These calculated values have been blurred a little, so none is exact.

Property: energy to transfer the dopant from the Al<sub>0.25</sub>Ga<sub>0.75</sub>N interior to the interface; system: Mn in place of Al or Ga at the interface of Al0.25Ga0.75N on GaN(0001) (2.85×10¹⁴ per cm²); approximate r2SCAN meta-GGA value: about 0.00 eV.
For the Mn-on-Ga or Mn-on-In substitutional defect at the interface of In<sub>0.5</sub>Ga<sub>0.5</sub>P on (001) GaAs (1.56×10¹⁴ per cm²), the approximate r2SCAN meta-GGA energy to transfer the dopant from the In<sub>0.5</sub>Ga<sub>0.5</sub>P interior to the interface is -0.08 eV.
Within the approximate HSE06 hybrid DFT approximation, the energy to transfer the dopant from the GaAs interior to the interface for interstitial F at the Al<sub>0.25</sub>Ga<sub>0.75</sub>As/GaAs(001) interface (1.56×10¹⁴ per cm²) takes the value -0.62 eV.
In approximate r2SCAN meta-GGA, the energy to transfer the dopant from the AlN interior to the interface associated with C incorporated on the N sublattice at the AlN-on-GaN(0001) interface (2.85×10¹⁴ per cm²) is -1.17 eV.
For the energy to transfer the dopant from the GaSb interior to the interface for S incorporated on the Sb sublattice at the InAs-on-GaSb(001) interface (1.33×10¹⁴ per cm²), the approximate r2SCAN meta-GGA value is about -0.3 eV.
As for Si<sub>0.5</sub>Ge<sub>0.5</sub> on Ge(001) with a substitutional Sb impurity (Ge or Si site) at the interface (0.78×10¹⁴ per cm²) (remark: the alloy is an ordered stand-in), the energy to transfer the dopant from the Si<sub>0.5</sub>Ge<sub>0.5</sub> interior to the interface with approximate r2SCAN meta-GGA comes out at about 0.08 eV.
In approximate r2SCAN meta-GGA, the energy to transfer the dopant from the GaSb interior to the interface associated with N in place of Sb at the interface of InAs on GaSb(001) (1.33×10¹⁴ per cm²) is -0.33 eV.
With the approximate r2SCAN meta-GGA functional, the energy to transfer the dopant from the GaAs interior to the interface for the Sn-on-Al or Sn-on-Ga substitutional defect at the interface of Al<sub>0.5</sub>Ga<sub>0.5</sub>As on (001) GaAs (0.78×10¹⁴ per cm²) works out to about -0.1 eV.
At the approximate r2SCAN meta-GGA level, the energy to transfer the dopant from the In<sub>0.25</sub>Ga<sub>0.75</sub>N interior to the interface for Bi incorporated on the N sublattice at the In<sub>0.25</sub>Ga<sub>0.75</sub>N-on-GaN(0001) interface (0.95×10¹⁴ per cm²) is 0.06 eV.
Property: energy to transfer the dopant from the Si<sub>0.75</sub>Ge<sub>0.25</sub> interior to the interface; system: an interstitial sodium impurity at the film-substrate interface of Si<sub>0.75</sub>Ge<sub>0.25</sub> on Si(110) (1.19×10¹⁴ per cm²) (remark: the alloy is an ordered stand-in); approximate r2SCAN meta-GGA value: 0.06 eV.
When S substituting for Ge or Si at the Ge/Si(110) heterointerface (0.8×10¹⁴ per cm²) is treated with approximate r2SCAN meta-GGA, the dopant segregation energy (interface minus Ge bulk) is about 0.1 eV.
Method: approximate HSE06 hybrid DFT; property: energy to transfer the dopant from the In<sub>0.25</sub>Ga<sub>0.75</sub>N interior to the interface; structure: interstitial Cu at the In<sub>0.25</sub>Ga<sub>0.75</sub>N/GaN(0001) interface (2.85×10¹⁴ per cm²); value: 0.06 eV.
As for Bi in place of Ge or Si at the interface of Ge on Si(111) (1.95×10¹⁴ per cm²), the dopant segregation energy (interface minus Ge bulk) with approximate r2SCAN meta-GGA comes out at about -0.19 eV.
The approximate r2SCAN meta-GGA number for the energy to transfer the dopant from the In<sub>0.5</sub>Ga<sub>0.5</sub>As interior to the interface of S in place of As or P at the interface of In0.5Ga0.5As on InP(001) (0.72×10¹⁴ per cm²) is -0.12 eV.
